Rough figures, taken from calculations and perturbed at random.

For the (2−/3−) CTL above the VBM for a nearest-neighbor Be_Si–B_C pair in 4H-SiC (P63mc, no. 186) (remark: B_C–Be_Si can rearrange into a lower defect), the approximate HSE06 hybrid DFT value is 2.71 eV.
We report the approximate r2SCAN meta-GGA (1−/3−) CTL above the VBM for a nearest-neighbor Mg_Zr–La_Zr pair in monoclinic ZrO2 (remark: the host may rearrange around La_Zr–Mg_Zr(-1)) as about 1.38 eV.
Approximate HSE06 hybrid DFT | a nearest-neighbor Nb_Ti–Al_Ti pair in anatase TiO2 (remark: the host may rearrange around Al_Ti–Nb_Ti(+2)) | (2+/1+) CTL above the VBM | 0.59 eV
This section concerns Fe on Ti's site in tetragonal SrTiO3 (I4/mcm) (remark: sensitive to the host's soft mode; the perfect host can distort, which the reference lacks), whose (1+/1−) CTL above the VBM in approximate HSE06 hybrid DFT is 1.17 eV.
Question: For Y on Zr's site next to a vacancy of O in ZrSiO4 (I41/amd), what is the (1+/1−) CTL above the VBM in approximate PBE0? Answer: 4.15 eV.
Approximate PBE0 predicts the (1+/0) CTL above the VBM for a nearest-neighbor W_Hf–Sn_Hf pair in monoclinic HfO2 to be 4.11 eV.
The entry for a nearest-neighbor V_O–Ca_Hf pair in monoclinic HfO2 (remark: the host may rearrange around Ca_Hf–v_O(+2); a lower state of Ca_Hf–v_O(+2) may be missing) records the approximate HSE06 hybrid DFT (2+/0) CTL above the VBM as 0.89 eV.
Approximate HSE06 hybrid DFT predicts the (0/1−) CTL above the VBM for the point defect V_O in HfO2 (Pca21, no. 29) to be 5.35 eV.
For Zr on Y's site next to interstitial H in cubic Y2O3 (Ia-3), the (0/1−) CTL above the VBM expected from approximate HSE06 hybrid DFT is 5.5 eV.
The table lists the approximate r2SCAN meta-GGA (2+/0) CTL above the VBM for a nearest-neighbor N_C–F_C pair in 4H-SiC (P63mc, no. 186) as 1.58 eV.
